Estimates, from a fitted model

For each compound: ML-estimated melting temperature [K]; ML-estimated Debye temperature [K]
Ir$_2$Ba$_5$: 970 111
Br$_4$Zr: 590 127
Ni7Pt3: 1700 352
CrF6 (Pnma): 260 227
SbAgP$_2$S$_6$: 800 218
RbH$_3$B$_2$O$_5$: 700 321
IrS$_{14}$: 500 196
CaPO$_3$: 1500 480
Mn$_{0.171}$Zr$_{0.14}$Ti$_{0.56}$Pd$_{0.129}$PbO$_3$: 1400 300
PtZn$_4$O$_6$: 1600 381
Cr$_2$S: 1600 423
TbSe$_3$: 1400 206
Ti(SO$_3$)$_2$ (titanium(IV) sulfite) (No. 14): 710 328
BiNa$_3$S$_3$: 990 229
MgNa$_2$GeS$_4$ (No. 82): 1100 285
KC$_3$: 1100 282
YbGe: 1500 237
Zr$_{24}$Cl$_{12}$: 1700 291
Na2ZnSnS4: 1100 226
CrGdH$_6$: 910 430
ZnCa: 930 263
ErRbCl$_4$: 990 169
Sn$_9$Ru$_8$Lu$_{26}$: 1600 204
WBr4O (P-1): 510 131